Surrogate-model predictions

Task: estimate the estimated HSE06 result for a pair made of a substitutional Ba impurity at the Ga site and a substitutional Cd impurity at the Ga site in monoclinic gallium oxide (remark: shallow levels aren't counted).
Answer: transition level ε(0/-1) measured from the VBM 1.37 eV

Task: estimate the estimated HSE06 result for a pair made of a substitutional B impurity at the In site and interstitial O in indium phosphide.
Answer: E_b (B_In⁰ + Oᵢ⁰ ⇌ (B_In-Oᵢ)⁰, energy cost of separating the pair) 0.45 eV

Task: estimate the ML-HSE06 result for Be on Al's site next to C on Al's site in α-Al2O3 (R-3c) (remark: shallow levels aren't counted).
Answer: transition level ε(-4/-5) measured from the VBM 7.71 eV

Task: estimate the ML-estimated HSE06 result for Ga on Cu's site next to Ge on Cu's site in Cu2O (Pn-3m).
Answer: E_b (neutral defects, energy cost of separating the pair) 0.19 eV

Q: What does ML-estimated HSE06 give for a pair made of interstitial Be and interstitial K in alpha-quartz silica (remark: shallow levels aren't counted)?
A: The transition level ε(+3/+1) measured from the VBM is 3.71 eV.

Q: What does ML-estimated HSE06 give for a pair made of a substitutional Hf impurity at the Al site and a substitutional Sr impurity at the Al site in aluminum nitride?
A: The E_b (Hf_Al⁺¹ + Sr_Al⁺¹ ⇌ (Hf_Al-Sr_Al)⁺², energy cost of separating the pair) is -0.08 eV.

Q: What does ML-HSE06 give for a pair made of a substitutional In dopant and a substitutional S dopant in cubic diamond (carbon) (remark: shallow levels aren't counted)?
A: The transition level ε(+1/0) measured down from the CBM is 1.41 eV.

Task: estimate the ML-r²SCAN result for diffusion of C-site O via C vacancies in 3C-silicon carbide (charge state -2).
Answer: migration barrier 4.37 eV

Q: What does surrogate HSE06 give for Te on O's site next to Zr on Sc's site in cubic Sc2O3 (Ia-3)?
A: The E_b (Te_O⁰ + Zr_Sc⁻¹ ⇌ (Te_O-Zr_Sc)⁻¹, energy cost of separating the pair) is 0.89 eV.

Q: What does surrogate HSE06 give for Re on Zr's site next to W on Hf's site in HfZrO4 (Pc) (an ordered alloy) (remark: shallow levels aren't counted)?
A: The transition level ε(-2/-3) measured from the VBM is 4.85 eV.

Q: What does surrogate HSE06 give for a pair made of a substitutional Ga impurity at the Mo site and a substitutional Nb impurity at the Mo site in 2H-molybdenum disulfide (P6₃/mmc) (remark: shallow levels aren't counted)?
A: The transition level ε(-1/-2) measured from the VBM is 0.65 eV.

Task: estimate the ML-predicted HSE06 result for a pair made of a substitutional Ga impurity at the Si site and interstitial Cu in disilicon dinitride oxide (Cmc2₁).
Answer: E_b (Fermi energy at the conduction band edge, energy cost of separating the pair) -0.28 eV

Task: estimate the estimated HSE06 result for a pair made of a substitutional Mg impurity at the Zn site and interstitial Mn in IGZO (P2/m) (ordered alloy) (remark: shallow levels aren't counted).
Answer: transition level ε(+1/0) measured from the VBM 2.73 eV

Q: What does estimated HSE06 give for a pair made of a substitutional I impurity at the Te site and a substitutional P impurity at the Te site in cadmium telluride?
A: The E_b (neutral defects, energy cost of separating the pair) is 1.89 eV.

Task: estimate the ML-HSE06 result for a pair made of a substitutional C impurity at the La site and a substitutional S impurity at the O site in hexagonal lanthanum oxide.
Answer: E_b (C_La⁺¹ + S_O⁺⁴ ⇌ (C_La-S_O)⁺⁵, energy cost of separating the pair) 2.48 eV

Task: estimate the surrogate HSE06 result for a pair made of a substitutional Hf impurity at the Sr site and a substitutional Zn impurity at the Ti site in tetragonal strontium titanate (remark: shallow levels aren't counted).
Answer: transition level ε(+2/0) measured from the VBM 0.72 eV

Task: estimate the ML-estimated r²SCAN result for Mo migration by the interstitial mechanism in ZnTe (F-43m) (zinc-blende, charge +1).
Answer: migration barrier 1.07 eV

Q: What does surrogate HSE06 give for a pair made of a substitutional W impurity at the Hf site and a substitutional W impurity at the Hf site in monoclinic hafnium oxide (P2₁/c)?
A: The E_b (W_Hf⁰ + W_Hf⁰ ⇌ (W_Hf-W_Hf)⁰, energy cost of separating the pair) is 0.17 eV.

Task: estimate the ML-estimated HSE06 result for a pair made of a substitutional S dopant and interstitial Fe in germanium (remark: shallow levels aren't counted).
Answer: transition level ε(+1/0) measured from the VBM 0.51 eV

Q: What does ML-HSE06 give for a pair made of a substitutional Si impurity at the As site and interstitial Cl in cubic boron arsenide (F4̄3m)?
A: The E_b (Fermi energy at mid-gap, energy cost of separating the pair) is 1.13 eV.

Q: What does ML-estimated HSE06 give for a pair made of a substitutional Sn impurity at the Zn site and interstitial Cl in zinc oxide?
A: The E_b (Sn_Zn⁺² + Clᵢ⁺¹ ⇌ (Sn_Zn-Clᵢ)⁺³, energy cost of separating the pair) is -1.05 eV.

Task: estimate the ML-estimated HSE06 result for a pair made of a substitutional Ge dopant and interstitial Cl in silicon (remark: shallow levels aren't counted).
Answer: transition level ε(+1/0) measured from the VBM 1.07 eV

Task: estimate the ML-estimated HSE06 result for a pair made of a substitutional Se impurity at the As site and a substitutional Ti impurity at the In site in CuAu-I ordered InGaAs₂ (P4̄m2) (ordered alloy) (remark: shallow levels aren't counted).
Answer: transition level ε(+2/0) measured down from the CBM 0.04 eV

Q: What does surrogate HSE06 give for a pair made of a substitutional Al impurity at the Sn site and a substitutional Mn impurity at the Sn site in rutile tin dioxide (P4₂/mnm)?
A: The E_b (neutral defects, energy cost of separating the pair) is 0.89 eV.

Q: What does ML-HSE06 give for a pair made of a substitutional Ta impurity at the Zr site and interstitial N in monoclinic zirconia (remark: shallow levels aren't counted)?
A: The transition level ε(+3/+2) measured from the VBM is 1.8 eV.

Task: estimate the ML-HSE06 result for a pair made of a substitutional Al impurity at the Ga site and a substitutional Br impurity at the As site in gallium arsenide.
Answer: E_b (Fermi energy at the conduction band edge, energy cost of separating the pair) 0.26 eV

Task: estimate the ML-HSE06 result for a pair made of a Ge vacancy and interstitial Fe in rutile germanium dioxide (P4₂/mnm) (remark: shallow levels aren't counted).
Answer: transition level ε(-2/-3) measured from the VBM 3.38 eV

Q: What does ML-HSE06 give for a pair made of an O vacancy and interstitial Cl in rhombohedral perovskite lanthanum aluminate?
A: The E_b (Fermi energy at the valence band edge, energy cost of separating the pair) is 0.33 eV.

Task: estimate the ML-predicted HSE06 result for Se on N's site next to Y on Ga's site in wurtzite GaN (P63mc).
Answer: E_b (Fermi energy at the valence band edge, energy cost of separating the pair) -0.18 eV

Q: What does surrogate r²SCAN give for diffusion of Ni-site B via Ni vacancies in orthorhombic nickel monosilicide?
A: The migration barrier is 1.85 eV.

Task: estimate the estimated HSE06 result for a pair made of a substitutional Cl impurity at the Sb site and a substitutional K impurity at the Ga site in gallium antimonide.
Answer: E_b (Fermi energy at the valence band edge, energy cost of separating the pair) 1.49 eV

Q: What does ML-predicted HSE06 give for diffusion of interstitial Co in fluorite-type calcium fluoride (charge state +3)?
A: The migration barrier is 2.57 eV.